R-3c Ga2O3(01-12) on P-4m2 InGaAs2(001) [zincblende (100)] | ML-r²SCAN+rVV10 (remark: this method failed a lab check) | ideal work of separation (W_sep) 0.94 J/m²
Bi2Al4O9(100) [Pbam] with a RbCl(110) [Fm-3m] overlayer | ML-r²SCAN+rVV10 (remark: this method failed a lab check) | ideal work of separation (W_sep) 0.41 J/m²
Zn2SnO4(001) [Imma] [spinel (100)] with a ScPt(110) [Pm-3m] overlayer, coincidence cell 2 | ML-r²SCAN+rVV10 (remark: this method failed a lab check) | ideal work of separation (W_sep) 2.75 J/m²
Ba3P2O8(0001) [R-3m] with a BaCu2S2(100) [Pnma] overlayer | ML-r²SCAN+rVV10 (remark: this method failed a lab check) | ideal work of separation (W_sep) 0.83 J/m²
CdZnTe2(100) [P-4m2] [zincblende (110)] with a SiTe2(0001) [P-3m1] overlayer | ML-r²SCAN+rVV10 (remark: this method failed a lab check) | ideal work of separation (W_sep) 0.19 J/m²
SrS(100) [Fm-3m] with an In4Sn3O12(001) [P-1] overlayer | ML-r²SCAN+rVV10 (remark: this method failed a lab check) | ideal work of separation (W_sep) 1.14 J/m²
Ga2AsP(100) [P-4m2] [zincblende (110)] with a ZnTe(100) [F-43m] overlayer, coincidence cell 3 | ML-r²SCAN+rVV10 (remark: this method failed a lab check) | ideal work of separation (W_sep) 0.64 J/m²
GaGeTe(0001) [R-3m] with a Sr3V2O8(0001) [R-3m] overlayer | ML-r²SCAN+rVV10 (remark: this method failed a lab check) | ideal work of separation (W_sep) 0.30 J/m²